| formula | space group | method | cohesive energy per atom [eV per atom] |
|---|---|---|---|
| Ba6Be6In10As3Rh5 | Cm | ML-DFT (r2SCAN) | 3.69 |
| Ca6AsN2I3 | C2/m | ML-r²SCAN+rVV10 | 4.02 |
| ReVSi4 | C2/m | ML-DFT (r2SCAN) | 5.59 |
| NaGe2N3 | Cmc21 | ML-r²SCAN+rVV10 | 4.32 |
| Rb2Cr2ZrS6 | C2/m | ML-r²SCAN+rVV10 | 4.53 |
| Ga3La2Sr | P4/mmm | ML-DFT (r2SCAN) | 3.55 |
| RbLiMn2Ga2S6 | Cm | ML-DFT (r2SCAN) | 3.82 |
| C4Ir2Ge | R-3m | ML-DFT (r2SCAN) | 6.61 |